Surrogate-model predictions

ML-predicted r2SCAN predicts that Cr migration by the interstitial mechanism in HfO2 in Pca21 (polar orthorhombic, charge +2) has an activation energy for migration of 2.64 eV. surrogate HSE06 predicts that Sb on the C sublattice and substitutional Pd on the C site on neighbouring sites in diamond (C) (remark: shallow levels aren't counted) has a E(+1/0) − E_VBM of 1.56 eV. surrogate HSE06 predicts that a complex of a Fe_Al substitution and substitutional lithium on the aluminum sublattice in α-Al2O3 in R-3c has a binding energy for Fe_Al(0) + Li_Al(-2) → Fe_Al–Li_Al(-2) of 0.26 eV. ML-HSE06 predicts that Se migration by the interstitial mechanism in In2O3 in Ia-3 (bixbyite, charge +2) has a migration enthalpy of 1.4 eV. ML-estimated HSE06 predicts that a complex of Y replacing a B atom and a Cr atom at an interstitial site in h-BN in P63/mmc has a binding energy (positive if they attract) (Fermi level at the valence band's top) of 0.34 eV. ML-HSE06 gives a single Sr atom replacing Si directly beside Fe at a site normally held by Si in Si2N2O in Cmc21 (remark: shallow levels aren't counted) a -2/-3 charge-state transition energy above the VBM of 3.51 eV. ML-estimated HSE06 gives Sc on interstitial sites with charge +3 in LaAlO3 (rhombohedral) a kinetic barrier to long-range diffusion of 1.82 eV. ML-r2SCAN predicts that substitutional Re on the Ti sublattice diffusing with a Ti vacancy carrying total charge -1 in anatase TiO2 has a migration barrier of 2.78 eV. surrogate HSE06 gives the 1NN complex of Sc at a site normally held by Si with O on the C sublattice in 4H-SiC in P63mc (remark: shallow levels aren't counted) a transition level above valence band (+1/0) of 2.52 eV. ML-HSE06 predicts that the 1NN complex of the Ta_Ca substitutional defect with Hf occupying one Ca site in fluorite CaF2 (remark: shallow levels aren't counted) has a transition level above valence band (+3/+2) of 6.79 eV. estimated HSE06 gives the 1NN complex of C substituting for O with Sn on the Zn sublattice in wurtzite ZnO in P63mc a binding energy of the +2 complex of 0.67 eV. ML-estimated HSE06 gives a complex of a Ca_Zn substitution and magnesium on the zinc site in InGaZnO4 in P2/m (an ordered alloy) a binding energy (positive if they attract) (Fermi level at mid-gap) of 0.03 eV. surrogate r2SCAN predicts that La_Si + V_Si complex [0] in silicon has a migration barrier of 2.49 eV. surrogate HSE06 gives a complex of Ta substituting for W and an extra Cr atom between lattice sites at nearest-neighbour separation in 2H-WS2 in P63/mmc a binding energy with the Fermi level at the valence band's top of 1.13 eV. ML-estimated HSE06 gives a complex of Sn on the Ge sublattice and an extra C atom between lattice sites at nearest-neighbour separation in germanium an association energy for Sn_Ge(0) + C_i(-1) → Sn_Ge–C_i(-1) of 0.16 eV. ML-HSE06 gives a nearest-neighbor pair of substitutional calcium on the germanium sublattice and boron in place of one silicon atom in SiGe, ordered as zinc blende (the real alloy is random) an association energy for B_Si(-1) + Ca_Ge(+1) → B_Si–Ca_Ge(0) of 0.89 eV. estimated HSE06 gives one C atom in place of a host Al atom as a nearest neighbour of one La atom in place of a host Al atom in wurtzite AlN in P63mc a binding energy (Fermi level at the valence band's top) of 0.52 eV. surrogate HSE06 predicts that the Ge_Mo-W_Mo pair in bulk 2H-MoS2 (remark: shallow levels aren't counted) has a position of the -1/-2 level above the VBM of 0.82 eV. estimated HSE06 gives N interstitial with charge +3 in BAs in F-43m (zinc-blende) a migration barrier of 1.56 eV. ML-predicted HSE06 gives the F_i-O_i complex in low quartz (SiO2) (remark: shallow levels aren't counted) an energy of the +1/0 transition above the valence band top of 0.61 eV. ML-predicted HSE06 predicts that a carbon atom occupying a nitrogen site next to scandium in place of one silicon atom in beta-Si3N4 in P63/m has a binding energy for C_N(+1) + Sc_Si(0) → C_N–Sc_Si(+1) of 0.53 eV. ML-predicted HSE06 gives the F_O substitutional defect immediately neighbouring an extra Be atom between lattice sites in monoclinic Ga2O3 a binding energy when E_F lies at mid-gap of -0.79 eV. ML-predicted HSE06 predicts that Si substituting for Hf beside Cu substituting for Hf in HfZrO4 in Pc (an ordered alloy) (remark: shallow levels aren't counted) has a E(-3/-5) − E_VBM of 5.45 eV. ML-estimated HSE06 predicts that the V_Ga-Li_i complex in wurtzite GaN (remark: shallow levels aren't counted) has a 0/-1 thermodynamic level (from VBM) of 1.05 eV. surrogate HSE06 predicts that a nearest-neighbor pair of a Cu_i interstitial and lanthanum in place of one gallium atom in CuAu-I ordered InGaAs2 in P-4m2 (an ordered alloy) has a binding energy (positive if they attract) (La_Ga(0) + Cu_i(+1) → La_Ga–Cu_i(+1)) of 0.16 eV. surrogate HSE06 gives vanadium migration by the interstitial mechanism in ZnS in F-43m (zinc-blende, charge +2) a migration barrier of 1.23 eV. estimated HSE06 predicts that the +2 state of He_i in zinc-blende CdTe has a long-range migration barrier of 0.71 eV. estimated HSE06 predicts that an iron atom at an interstitial site next to a N_i interstitial in ZB GaAs has a complex binding energy, Fe_i(0) + N_i(-1) → Fe_i–N_i(-1) of 0.63 eV. estimated HSE06 gives a complex of Cu substituting for Ce and a Li_i interstitial in fluorite CeO2 (remark: shallow levels aren't counted) a transition level above valence band (+2/+1) of 0.42 eV. ML-predicted r2SCAN gives Al(i) in charge state +3 in zinc-blende ZnTe a migration energy of 0.91 eV. ML-HSE06 predicts that the 1NN complex of one Al atom in place of a host Zr atom with Si substituting for Zr in baddeleyite (ZrO2) (remark: shallow levels aren't counted) has a ε(-1/-3) referenced to the valence band edge of 5.05 eV. ML-predicted HSE06 predicts that Pt migration by the interstitial mechanism in Sc2O3 in Ia-3 (bixbyite, charge +2) has a migration barrier of 1.9 eV.